compound & space group & method & remark & result \\
\hline
Ca2Si5VP2 & P4/mbm & ML-r²SCAN & - & plasma energy ħω_p 2.3 eV \\
Sc$_3$W$_2$Cl$_3$F$_{15}$ (21$\bar{3}$0) & P6$_3$mc, hexagonal & ML-r2SCAN+rVV10 & - & ionization potential (IP) 5.9 eV \\
HfGa$_3$/AlGaN$_2$(0001) Schottky junction & - & ML-r2SCAN with HSE06 band edges & this method failed a lab check & Schottky barrier to the conduction band 1.3 eV \\
non-crystalline Ge$_{59}$Sb$_5$Te$_{23}$S$_{13}$ & - & ML-r2SCAN+rVV10 & a learned potential made the glass & volumetric mass density 5.1 g/cc \\